Predictions of a model fitted to DFT for known or invented materials (not calculations).

compound; symmetry; system; theory; remark; result
Cd2SnGe4WN8; R3; (01-15) facet, from the bulk band edges; ML-r2SCAN meta-GGA; -; ionization energy 4.74 eV
K3TaSe4; I-43m; -; ML-r²SCAN+rVV10; -; electron effective mass 1.10 electron masses
P21/m ZrTe3(001) on R-3c IrF3(0001); -; -; ML-r²SCAN+rVV10; this method failed a lab check; work of separation 1.21 J/m²
Y2Zr2N3; C2/m; (11-2) facet; an ML model of the study of adsorption in HSE06 (starting from r²SCAN's structures); -; adsorption energy of O by HSE06 -3.14 eV
ScNiGa2 on Si(110); -; -; ML-r2SCAN meta-GGA; -; interface energy 0.64 J/m²
amorphous SiO2/HfO2 gate stack with 50% Na–50% Y oxide dipole layer; -; -; ML-r2SCAN meta-GGA; "a learned potential made the glass; this method failed a lab check; the HfO2 is largely crystalline"; threshold shift -1.096 V
Ag14GeB4Se11; P1; (01-1) surface, from the bulk band edges; ML-r2SCAN meta-GGA; -; ionization energy 5.32 eV
Sr4AgGe3; Pmm2; -; ML-r2SCAN meta-GGA; -; predicted band gap 0.00 eV
Se-Si glass (7 at.% Si, balance Se); -; -; an ML model of a learned potential; -; density 3.86 g/cm³
Ni2SbTe; P-6m2; -; ML-r²SCAN, quasi-harmonic to first order; -; mean linear thermal expansion at 300 K by r2SCAN 14.3 10⁻⁶/K
ITZO glass (Zn:In:Sn = 51:39:10); -; -; ML-r²SCAN+rVV10; a learned potential made the glass; formation energy -1.67 eV/atom
Sn3HgPd2; Pmmm; -; ML-r²SCAN+rVV10, from the Fermi surface; -; mean plasma frequency 6.04 eV